The following values are all machine-learning estimates of the named functional's results, rather than calculations or measurements. Some random noise has been added.

Using ML-predicted r2SCAN, we find that the segregation energy (energy change on moving the dopant from inside the semiconductor to its most stable interface site) for Zn occupying one Si site in the interfacial region of FeCo2Si/Si(110) (remark: an idealized interface) is about -1.93 eV.
Applied to the Hf5Si3 (Mn5Si3 type)/Ge(111) heterointerface hosting a single N atom replacing Ge (remark: an idealized interface), ML-predicted r2SCAN gives the bulk-to-interface transfer energy (dopant energy at the best interface site minus that in the semiconductor) as about -4.76 eV.
Going by ML-predicted HSE06, the pair binding strength (energy by which the neutral pair lies below its separate neutral constituents) for Mo occupying one B site and Cl at an interstitial site on neighbouring sites in cubic BN should be 1.2 eV.
Density functional theory with ML-predicted r2SCAN+rVV10 puts the work of adhesion (energy per area to part the interface into relaxed surfaces, leaving the impurity where the energy is lower) for Pt(001) on Re-ended rhenium diboride-type ReB2(0001) with 8.0 atoms of B per square nanometre trapped beneath the film (remark: this method has passed no lab check, and failed one on pairs that react) at about 4.94 J/m2.
Applied to SiGe, ordered as zinc blende (the real alloy is random) containing Cd occupying one Si site and a single H atom replacing Ge as nearest neighbours, ML-predicted HSE06 gives the neutral-state binding energy as 2.0 eV.
ML-predicted HSE06 predicts the pair dissociation energy (energy needed to split the neutral pair into isolated neutral defects) for the 1NN complex of the N-on-O substitution with a single Co atom replacing Ge in rutile GeO2 to be 0.9 eV.
When the Ag(001)/HfGeO4(001) (scheelite structure) interface after the addition of 13.6 atoms/nm² of C (remark: this method failed a lab check: a work of adhesion's change between two substrates) is treated with ML-predicted r2SCAN+rVV10, the work of adhesion (energy per area to part the interface into relaxed surfaces, leaving the impurity where the energy is lower) is 0.59 J/m².
The table lists the ML-predicted r2SCAN+rVV10 relaxed separation work (lower of the values for leaving the impurity on the film or on the substrate) for a film of CuPd(110) on Mo2N(001) (anti-anatase structure) with H at a coverage of 0.58 ML at the interface (remark: this method has passed no lab check, and failed one on pairs that react) as 2.6 J/m².
